# Neural-network predictions for known or invented materials

According to ML-r2SCAN+rVV10, (SnO2)0.52(ZnO)0.31(MgO)0.17 glass (remark: a learned potential made the glass) has an average number of nearest neighbors per cation of 5.26. At the ML-r2SCAN+rVV10 level, (HfO2)0.925(Nb2O5)0.075 glass (remark: a learned potential made the glass) shows an average number of nearest neighbors per cation of 6.40. At the ML-r2SCAN+rVV10 level, (Ga2O3)0.92(La2O3)0.08 glass (remark: a learned potential made the glass) shows an average number of nearest neighbors per cation of 4.79. At the ML-r2SCAN+rVV10 level, In–Bi–Si–O glass (25.6 at.% In, 7 at.% Bi, 6.2 at.% Si and 61.2 at.% O) (remark: a learned potential made the glass) shows an average number of nearest neighbors per cation of 5.24. According to ML-r2SCAN+rVV10, (Li2O)0.55(Al2O3)0.45 glass (remark: a learned potential made the glass) has an average number of nearest neighbors per cation of 4.03. According to ML-r2SCAN+rVV10, amorphous Ti57Ta35Y5Zr3 oxide (remark: a learned potential made the glass) has an average number of nearest neighbors per cation of 5.75. According to ML-r2SCAN+rVV10, Hf0.69La0.26Al0.05O0.903N0.628 glass (remark: a learned potential made the glass) has an average number of nearest neighbors per cation of 5.88. According to ML-r2SCAN+rVV10, (Ta2O5)0.493(ZrO2)0.507 glass (remark: a learned potential made the glass) has an average number of nearest neighbors per cation of 5.98.